Predictions of a model fitted to DFT for real and hypothetical materials:

ZrCoRhSn in F-43m by ML-DFT (r2SCAN) → plasma energy 1.74 eV
Y4ZnAuC2 in P-6m2 by ML-DFT (r2SCAN) → plasma energy 2.50 eV
Pt4MgAgAl2 in R-3m by ML-DFT (r2SCAN) → plasma energy 6.88 eV
YFeBN in P4/nmm by ML-DFT (r2SCAN) → plasma energy 2.93 eV
GaSi2B2Mo2Ru in R3m by ML-DFT (r2SCAN) → plasma energy 3.86 eV
Cu8Ge in P31m by ML-r²SCAN, from the Fermi surface → average Drude plasma frequency 6.82 eV
Sn2MnPd3O8 in P-1 by ML-r²SCAN+U → plasma energy 1.59 eV
Ti5VMn4 in P4/mmm by ML-DFT (r2SCAN) → plasma energy 3.57 eV
Sc4Pd5Bi in P4/mmm by ML-DFT (r2SCAN) → plasma energy 4.45 eV
GdNiIn2 in Cmcm by ML-DFT (r2SCAN) → plasma energy 3.64 eV
YRhSi in Pnma by ML-DFT (r2SCAN) → plasma energy 3.04 eV
Ho14Mn7NbGa7Te44 in P4/mmm by ML-r²SCAN+rVV10 → plasma energy 0.89 eV
Ru3Pd2Cu in C2/m by ML-DFT (r2SCAN) → plasma energy 4.56 eV
Nb3TaMn4 in P4/mmm by ML-DFT (r2SCAN) → plasma energy 4.71 eV
Cu5Co6 in Immm by ML-DFT (r2SCAN) → plasma energy 6.03 eV
Ca2Ga4Co5Cu2 in P4mm by ML-DFT (r2SCAN) → plasma energy 3.03 eV